compound  symmetry  theory  vibrational free energy (298 K) [meV/atom]
Ca5Tl2Co4Ge7  P2/c  ML-r2SCAN  -32
Mg2In6SeS10  P31m, #157  ML-r²SCAN+rVV10  -13
CrPSe3S  C2/m, #12  ML-r²SCAN+rVV10  -8
SiCoGaO4  P4_122, #91  ML-r²SCAN+U  63
BaRhAl  Pnma, #62  ML-r2SCAN  -45
Ta9Be4NbRu2  Pmmn, #59  ML-r2SCAN  0
TiVSi  P4/nmm, #129  ML-r2SCAN  25
BaMn2Sb2  I4/mmm, #139  ML-r²SCAN+rVV10  -51
In6Si5  R-3c, #167  ML-r2SCAN  -31
V3Ir4Sn4  P3, #143  ML-r2SCAN  -25
Sr3ZnTa2O9  P-3m1  ML-r2SCAN  20
Cu2TiSe3  C2/m, #12  ML-r2SCAN  -26
Dy6TiMn2Co2NiO18  C2/m, #12  ML-r²SCAN+U  35
YBTeO6  P-31c, #163  ML-r2SCAN  69
sodium tetrafluoroaurate(III)  I4/mcm, #140  ML-r2SCAN  4
YNbIn3GaMo  P312, #149  ML-r2SCAN  -35
NiPt  P4/mmm, #123  ML-r2SCAN  -27
Ni2In3  P-3m1, #164  ML-r2SCAN  -36
Mg2GaAsO6  R3, #146  ML-r2SCAN  61
BaMgPtO3  C2/m  ML-r2SCAN  17
FePt(CN)6  Fm-3m, #225  ML-r2SCAN  83
Sr3Te2O9  P6_3/mmc, #194  ML-r2SCAN  29
ZrTaB4  P6/mmm  ML-r2SCAN  71
K3Bi3MnS8  R-3m, #166  ML-r²SCAN+rVV10  -29
rubidium copper trichloride  P2_1/c, #14  ML-r2SCAN  -44
In4Ge2Sb2SeS  I-42m, #121  ML-r²SCAN+rVV10  -44
niobium oxide trifluoride  P2_12_12_1, #19  ML-r2SCAN  29
dysprosium orthogallate  Pnma, #62  ML-r2SCAN  36
NaAlP2N6  Fdd2, #43  ML-r2SCAN  91
TiNi4Ag4F14  Cmce, #64  ML-r2SCAN  -1
tricalcium uranate  P4/ncc, #130  ML-r2SCAN  27
Sc4C2SeS  P2/c, #13  ML-r2SCAN  26